Crystal & Symmetry & Functional & Density of states effective mass for electrons [m₀] \\
\hline
monoclinic C$_4$H$_8$CuAs$_4$O$_8$ & C2/c, #15 & ML-r2SCAN+rVV10 & 14.1 \\
KTi2(SeO4)2(OH)2 & C2/m & ML-r2SCAN meta-GGA & 7.3 \\
C12H26F2N6O12Pd & P-1 & ML-r2SCAN+rVV10 & 13.1 \\
triclinic LiGdP$_2$S$_6$ & P$\bar{1}$, #2 & ML-r2SCAN meta-GGA & 15.8 \\
rhombohedral Al$_8$In$_2$O$_{11}$ & R3, #146 & ML-r2SCAN+U & 1.60 \\
orthorhombic BaMgOSe & Pca2$_1$, #29 & ML-r2SCAN+rVV10 & 0.41 \\
YAg(SeO4)2 & P-1 & ML-r2SCAN meta-GGA & 0.49 \\
Sn7H12I2 & P1 & ML-r2SCAN meta-GGA & 1.91 \\
hexagonal BaAg$_8$O$_5$ & P$\bar{6}$, #174 & ML-r2SCAN meta-GGA & 1.14 \\
monoclinic Pb$_5$O$_4$(UO$_4$) & P2$_1$/c, #14 & ML-r2SCAN meta-GGA & 16.9 \\
trigonal AlInRe$_2$O$_8$ & P$\bar{3}$m1, #164 & ML-r2SCAN+U & 8.5 \\
triclinic As$_2$ZnF$_{12}$ & P$\bar{1}$, #2 & ML-r2SCAN+rVV10 & 0.72 \\
Fr2AuIF8 & Immm & ML-r2SCAN meta-GGA & 9.6 \\
orthorhombic KIn$_2$As$_6$W$_3$O$_{24}$ & P2$_1$2$_1$2$_1$, #19 & ML-r2SCAN+U & 7.2 \\
BaSrSnS4 & I4mm & ML-r2SCAN+rVV10 & 0.62 \\
monoclinic Ni$_2$Sn$_3$O$_8$ & C2/m, #12 & ML-r2SCAN meta-GGA & 0.31 \\